Provenance: each value below was estimated by a machine-learned model emulating the named method, and none was calculated or measured. Some random noise has been added.

Density functional theory with ML-estimated r2SCAN puts the solute segregation energy (energy with the dopant at its preferred interface site less that with it in the semiconductor) for a substitutional N atom at the junction of YGa2 (relaxed from COD 1523117) and SiGe(110) (remark: an idealized interface) at -3.0 eV.
The ML-estimated HSE06 prediction for the pair binding energy (energy of the isolated neutral defects minus that of the neutral pair) of C occupying one Ge site with interstitial Al as its nearest neighbour in germanium is 1.18 eV.
Using ML-estimated r2SCAN+rVV10, we find that the interfacial work of separation (both surfaces relaxed, impurity retained by the one that binds it more strongly) for Ir(111) deposited over Zr at 0.43 monolayer coverage on baddeleyite-type ZrO2(-111) (remark: this method failed a lab check: a work of adhesion's change between two substrates) is 2.58 J/m².
For the pair dissociation energy (energy needed to split the neutral pair into isolated neutral defects) for the 1NN complex of a single As atom replacing Si with the Hf monovacancy in HfSiO4 (I41/amd), the ML-estimated HSE06 value is 5.69 eV.
If ML-estimated HSE06 is used for O at an interstitial site as a nearest neighbour of a single Na interstitial in zinc-blende GaSb, the resulting association energy (energy released on pairing, with all species neutral) is 0.59 eV.
Our ML-estimated HSE06 estimate of the neutral-state binding energy for the Ge_Ga substitutional defect as a nearest neighbour of a single Mo atom replacing Ga in GaAs (F-43m) is 0.13 eV.
What does ML-estimated HSE06 give for the defect binding energy (pair and separate parts all uncharged, positive means bound) of the first-neighbour pair formed by interstitial Cr and As substituting for Si in 3C-SiC? 0.6 eV.
With exchange and correlation described by ML-estimated r2SCAN, the segregation energy (energy change on moving the dopant from inside the semiconductor to its most stable interface site) for Bi substituting for Ge at the interface of Ge(001) with an overlayer of Pd (remark: an idealized interface) is -1.2 eV.
The ML-estimated HSE06 total cluster binding energy for a vacant site bordered by two As and one Se in substitutional positions in germanium (remark: all defects neutral) is about 5.6 eV.
The ML-estimated r2SCAN result for the best-site segregation energy (interface minus semiconductor interior) of an extra S atom between lattice sites at the junction of amorphous Ti0.8B0.2O1.63N0.18 and SiGe(001) (remark: an idealized interface; a learned potential made the glass) is -2.0 eV.
The ML-estimated r2SCAN result for the segregation energy of the Al-on-Si substitution in the interfacial region of TiAl/Si(111) (remark: an idealized interface) is -1.46 eV.
Going by ML-estimated r2SCAN, the segregation energy (minimum dopant energy over interface sites minus its energy within the semiconductor) for one Zr atom in an interstitial position located at the SiGe(110)/Hf4CuSi4 boundary (remark: an idealized interface) should be -3.5 eV.
Going by ML-estimated HSE06, the neutral complex binding energy for Cr occupying one In site and one vanadium atom in place of a host In atom on neighbouring sites in InGaZnO4 (P2/m) should be 0.5 eV.
